Within ML-r2SCAN, amorphous La64Si30Ti6 oxynitride with 17% N (remark: a learned potential made the glass) is found to have an energy of formation per atom of -3.10 eV per atom.
Within ML-r2SCAN+D3, amorphous Si19Sb10Te53Se18 (remark: a learned potential made the glass) is found to have an energy of formation per atom of -0.07 eV per atom.
Within ML-r2SCAN, non-crystalline Ga<sub>31.8</sub>Sc<sub>5</sub>Ti<sub>4.5</sub>O<sub>47.5</sub>N<sub>11.1</sub> (remark: a learned potential made the glass) is found to have an energy of formation per atom of -2.16 eV per atom.
non-crystalline Sr<sub>16.5</sub>Ga<sub>14.4</sub>Si<sub>10.3</sub>O<sub>58.8</sub> was studied in ML-r2SCAN (remark: a learned potential made the glass), where its energy of formation per atom equals -2.87 eV per atom.